Estimated by a model fitted to DFT

surrogate r²SCAN+rVV10 predicts that Ag (111) grown on NiSi (011) has a work of separation of 2.19 J/m².

surrogate r²SCAN+rVV10 gives PtTe (0001) grown on ThNi₂ (10-11) a work of separation of 1.72 J/m².

surrogate r²SCAN+rVV10 predicts that RbBr (100) grown on ZrSe₂ (0001) has a work of separation of 0.21 J/m².

surrogate r²SCAN+rVV10 gives CoSi (100) grown on AlO₂H (100) (remark: this method failed a lab check: work of separation) a work of separation of 0.62 J/m².

surrogate r²SCAN+rVV10 predicts that Pb₂ZrTiO₆ (100) [perovskite (110)] grown on AlInN₂ (100) [wurtzite (11-20)] has a work of separation of 2.38 J/m².

surrogate r²SCAN+rVV10 gives LaMg₃ (110) grown on SrN₂O₆ (110) (remark: this method failed a lab check: work of separation) a work of separation of 2.59 J/m².

surrogate r²SCAN+rVV10 gives P-6m2 NbN(10-10) on P-3m1 Ag2F(01-11) a work of separation of 1.27 J/m².

surrogate r²SCAN+rVV10 gives TaGe₂ (10-10) grown on BaSnO₃ (100) (remark: this method failed a lab check: work of separation) a work of separation of 2.37 J/m².

surrogate r²SCAN+rVV10 predicts that Hf₂Si (001) grown on BP (110) (remark: this method failed a lab check: work of separation) has a work of separation of 3.52 J/m².

surrogate r²SCAN+rVV10 predicts that P6/mmm ZrB2(11-20) on P4/mmm FePt(100) has a work of separation of 4.68 J/m².

surrogate r²SCAN+rVV10 predicts that monoclinic BiVO₄ (010) grown on tetragonal HfO₂ (100) has a work of separation of 1.31 J/m².

surrogate r²SCAN+rVV10 predicts that InTe (111) grown on YB₂ (10-10) has a work of separation of 2.1 J/m².